# Estimates from a network trained on simulations for possibly hypothetical materials (not simulated directly)

[ML-r²SCAN+rVV10] non-crystalline In14Te46Se40 (at.%) (remark: a learned potential made the glass): gravimetric density = 5.43 g cm⁻³
[ML-r2SCAN] Nb2SbSi (Immm): predicted band-gap energy = 0.00 eV
[ML-r²SCAN+rVV10 with HSE06 band edges] hexagonal Li3As(0001)/wurtz-kesterite Ag2ZnSiS4(010) heterointerface: ΔEv (Li3As relative to Ag2ZnSiS4) = 1.98 eV
[ML-r2SCAN] amorphous Zr52Ti48 oxide (remark: a learned potential made the glass): static dielectric constant = 26.6
[ML-r2SCAN] Dy2Cu3Ga (Cm), (111) surface: surface energy = 1.29 J/m²
[ML-GW (G0W0 from r²SCAN)] V2LuNa3O8 (Pnnm): predicted band-gap energy = 6.16 eV
[ML-r²SCAN and r²SCAN+rVV10] C7H8CuIN2O (P-1): ε∞ = 3.59
[ML-HSE06] CdLu2Se4 (Pnma): ε∞ = 6.18
[ML-r²SCAN+U] LuCo3Dy4O12 (R32) (remark: without LO-TO splitting): highest optical phonon frequency at Γ = 696 cm⁻¹
[ML-r2SCAN] molybdenum (Mo) (Im-3m), manganese dissolved at low concentration: solution enthalpy referenced to the pure solute element = 0.24 eV
[ML-r2SCAN] Cu8Sb (0001) (R-3): E_vac − EF = 4.64 eV
[ML-r2SCAN] In2BiTe4 (I4/m): conduction-band effective mass = 0.53 m0